Estimated by a model fitted to DFT

Calculations on the tungsten–sulfur complex (W_Y–S_O) in cubic Y₂O₃ (Ia3̄) with estimated DFT-HSE06 yield a pairing energy (> 0 is attractive) for S_O⁰ + W_Y³⁺ -> (S_O–W_Y)³⁺ of 0.89 eV.